Throughout this document, values are a machine-learned model's estimates of what the named functional would produce, not calculations or measurements. Some random noise has been added.

The predicted binding energy Eb for neutral defects (energy cost of separating the pair) for a defect pair of substitutional N on the Ge site and substitutional Pd on the Ge site in zinc-blende Si0.5Ge0.5 (F-43m, #216, an ordered alloy), using estimated hybrid DFT (HSE06), is 1.0 eV.
Checked the estimated DFT (r2SCAN) interface segregation energy (referenced to the dopant inside the semiconductor, negative if the best interface site attracts it) for the Y/Ge(001) interface with the Zn_Ge substitutional defect (remark: an idealized interface) and got -1.5 eV.
System: the H_i defect sitting between the ZrW₂ film and the Si(001) surface (remark: an idealized interface); functional: estimated DFT (r2SCAN); best-site segregation energy (interface minus semiconductor interior): about -1.6 eV.
Next is VC(110) coated with Ba(110), with 4.6e14 fluorine atoms per square centimetre at the boundary (remark: not checked against measurements), where estimated DFT (r2SCAN) puts the separation energy per unit area (after relaxation, impurity kept on the side that minimizes the energy) at 2.17 J m-2.
The impurity-modified work of separation obtained with estimated DFT (r2SCAN) for Ag(111) on InTaO₄(010) with 10.0 chlorine atoms per square nanometre trapped beneath the film (remark: not checked against measurements) is 0.16 J m-2.
Estimated hybrid DFT (HSE06) predicts the pair binding energy (neutral defects, positive if bound) for substitutional calcium next to a chromium interstitial (Ca_Si–Cr_i) in elemental silicon (Si) to be about 2.47 eV.
[estimated DFT (r2SCAN)] The bulk-to-interface segregation energy for nickel at an interstitial site where V₃Si (A15) meets Si(110) (remark: an idealized interface) is about -1.83 eV.
Our estimated hybrid DFT (HSE06) estimate of the binding energy (positive if they attract) (between neutral defects) for Cl on F's site next to interstitial Mn in CaF2 (Fm-3m) is 0.0 eV.
The entry for N on O's site next to interstitial Na in InGaZnO4 (P2/m, an ordered alloy) records the estimated hybrid DFT (HSE06) pairing energy (neutral defects, isolated defects minus complex) as 2.1 eV.
If estimated hybrid DFT (HSE06) is used for a sulfur atom occupying an oxygen lattice site complexed with a tellurium atom occupying an oxygen lattice site (S_{O}–Te_{O}) in orthorhombic Si2N2O (Cmc21, No. 36), the resulting binding energy for neutral pair from neutral constituents (energy cost of separating the pair) is -0.50 eV.
For a system consisting of the vacancy-centred Te4V cluster in diamond cubic silicon with the Zn_i defect attached (remark: all defects neutral), the estimated hybrid DFT (HSE06) incremental interstitial binding energy is about -0.2 eV.
With estimated hybrid DFT (HSE06), the pairing energy for neutral defects (energy released on pairing) for a B interstitial defect next to a Zn vacancy in wurtzite ZnO is about 6.6 eV.
